Estimates, from a fitted model

For each compound: ML-estimated static relative permittivity; ML-estimated compression modulus [gigapascals]
MnTi0.56Ge0.44O3: 25.0 169
Ba2Gd2Ge4O13: 11.4 88
Ba2Er0.98Dy0.02NbCe0.018O6.036: 38.4 148
SiTePbO6: 19.9 117
Mg2As0.89P1.11O7: 7.9 110
Na4BeP2: 9.2 27.0
BeP2: 9.2 85
CeAlSbO6: 15.8 165
Ca3Eu2Mn2SO9: 14.4 114
ErHoO3: 17.7 158
CaC2I2Cl6: 4.69 10.1
Co2Li2Ag4O5: 12.2 92
BrNdO9V2: 12.1 60
NdAg3Mo3O12: 11.9 78
Ca5Nb2Ta2O15: 34.0 136
MoBr5 (space group C2/m): 6.5 11.5
CaFeHf2O6: 21.9 172
RbNa6NbO6: 10.4 54
NiMoSeO6: 10.1 61
EuCo2IIr2O7: 12.4 150
GdGaS3: 15.5 68
Ba1.92Nd0.04Ce0.04Mg0.6Co0.4Ge2O7: 10.0 90
SnSiP2: 21.7 56
HoGd9TiTa4O27: 23.1 151
Gd2AlN3: 23.3 153
HoZrPO6: 13.1 154
Na3Nd4Ti2NbO14: 28.1 111
La2Ti2GeO9: 31.8 138
CuAlGeO4(OH): 7.9 104
CaBa2Bi2: 17.6 26.6
La2Ba2GeO7: 18.6 101
NaYbCl4: 6.5 23.5